Surrogate-model predictions for real and hypothetical materials (not calculations):

ML-r²SCAN+rVV10 predicts that amorphous Si94Zn6 oxide (remark: a learned potential made the glass) has a Young's modulus E of 65 GPa.
ML-r²SCAN+rVV10 predicts that glassy Al₂O₃-Sc₂O₃-ZrO₂-SiO₂ (25.4 mol% ZrO₂, 23.7 mol% Sc₂O₃ and 5.1 mol% SiO₂, balance Al₂O₃) (remark: a learned potential made the glass) has a Young's modulus E of 140 GPa.
ML-r²SCAN+rVV10 predicts that the (100) surface of AgBaMgAlSnN4 (P42) has an ionisation energy of 3.4 eV.
ML-DFT-r2SCAN gives a neutral vacancy on the yttrium sublattice (V_Y) in Mg₃YAs₃ (R3̄, rhombohedral) (Y-rich chemical potentials) a formation enthalpy of 6.5 eV.
ML-DFT-r2SCAN gives monoclinic Tb₂O₃ an average electron effective mass of 1.1 m_0.
an ML model of the study of a defect (r²SCAN, against HSE06's band edges) predicts that interstitial Ni in CdAl2O4 (Fd-3m) (remark: further charges may be stable) has a formation energy of the defect with the Fermi level at mid-gap, under growth conditions that favour it of 2.9 eV.
ML-DFT-r2SCAN predicts that CdNb₁₆Si₁₁ (P4̄, tetragonal) has a formation energy per atom of -0.6 eV/atom.
ML-DD-RSH-CAM predicts that C on N's site in LaMoN3 (P31c) (remark: further charges may be stable) has a charge-state transition level (1+/0) referenced to the VBM of 0.8 eV.
ML-DFT-r2SCAN predicts that a neutral vacancy on the sulfur sublattice (V_S) in Al₂CdCu₂S₅ (Cm, monoclinic) (S-rich chemical potentials) has a formation enthalpy of 2.8 eV.
ML-DFT-r2SCAN predicts that Mo₇NbTi₄C₈ (P3̄m1, trigonal) has an intraband plasma frequency of 3.4 eV.
an ML model of a dielectric-dependent hybrid + SOC predicts that the β-Al₁.₂₅In₀.₅Ga₀.₂₅O₃/β-Al₁.₂₅In₀.₂₅Ga₀.₅O₃ interface on β-Ga₂O₃(010) (remark: this method failed a lab check) has a conduction band lineup (β-Al₁.₂₅In₀.₂₅Ga₀.₅O₃ measured from β-Al₁.₂₅In₀.₅Ga₀.₂₅O₃) of 0.4 eV.
ML-DFT-r2SCAN gives ReTi₂N (R3̄m, rhombohedral) a predicted band-gap energy of 0.0 eV.
ML-r²SCAN+rVV10 predicts that amorphous Si55B36Ge9 oxide (remark: a learned potential made the glass) has an energy of formation ΔE_f of -2.7 eV/atom.
ML-r²SCAN+rVV10 predicts that an α-CdP₂(010)/skutterudite CoSb₃(110) stack (remark: this method failed a lab check) has a separation work of 1.2 J m⁻².
ML-DFT-HSE06 gives Ba9Te20As4Pb5 (P4/mmm) a predicted band-gap energy of 0.3 eV.
ML-r²SCAN+rVV10 gives an orthorhombic PdSi(011)/tetragonal WB(001) stack (remark: this method failed a lab check) a separation work of 2.8 J m⁻².